Machine-learning estimates, not calculations

Q: What does surrogate r2SCAN+rVV10 give for an YSi(010)/BaMg2P2(10-11) stack (remark: this method failed a lab check: work of separation)?
A: The work of separation is 1.19 J/m^2.

Q: What does surrogate r2SCAN+rVV10 give for Al3Sc(111) on TaN-ended Ta2N(10−11) (ε-Fe2N structure) (remark: this method has passed no lab check, and failed one on pairs that react)?
A: The work of separation is 2.52 J/m^2.

Q: What does surrogate r2SCAN+rVV10 give for an InAs(100)/NaCl(100) stack?
A: The work of separation is 0.24 J/m^2.

Q: What does surrogate r2SCAN+rVV10 give for Fm-3m Pd(111) on Pm-3m ScPt3(111)?
A: The work of separation is 4.18 J/m^2.

Q: What does surrogate r2SCAN+rVV10 give for Imm2 Cu2SnTe3(010) on Fm-3m TaC(100)?
A: The work of separation is 0.79 J/m^2.

Task: estimate the surrogate r2SCAN+rVV10 result for an YGe3(010)/Pt2Si(112) stack.
Answer: work of separation 3.03 J/m^2

Task: estimate the surrogate r2SCAN+rVV10 result for a Ta2C(0001)/LaRh2(111) stack.
Answer: work of separation 3.5 J/m^2

Q: What does surrogate r2SCAN+rVV10 give for a Li3NbO4(100)/ZnTe(100) stack?
A: The work of separation is 0.55 J/m^2.

Task: estimate the surrogate r2SCAN+rVV10 result for an Er(0001)/Ti2C(111) stack.
Answer: work of separation 3.64 J/m^2

Q: What does surrogate r2SCAN+rVV10 give for P4/mbm Hf3Ge2(100) on P21/c TaON(100) (remark: this method failed a lab check: work of separation)?
A: The work of separation is 2.68 J/m^2.

Task: estimate the surrogate r2SCAN+rVV10 result for a Nb2C(100)/CrO2(100) stack.
Answer: work of separation 3.23 J/m^2

Q: What does surrogate r2SCAN+rVV10 give for a Co2Al9(001)/ThOSe(001) stack (remark: this method failed a lab check: work of separation)?
A: The work of separation is 0.8 J/m^2.

Task: estimate the surrogate r2SCAN+rVV10 result for an Al(110)/Ti(10-11) stack.
Answer: work of separation 3.66 J/m^2

Q: What does surrogate r2SCAN+rVV10 give for a LaZn(100)/RbHoS2(11-20) stack (remark: this method failed a lab check: work of separation)?
A: The work of separation is 1.24 J/m^2.

Q: What does surrogate r2SCAN+rVV10 give for a Ta2B(001)/TiAl(001) stack?
A: The work of separation is 5.7 J/m^2.

Task: estimate the surrogate r2SCAN+rVV10 result for a Nb2C(011)/YGe3(010) stack.
Answer: work of separation 3.04 J/m^2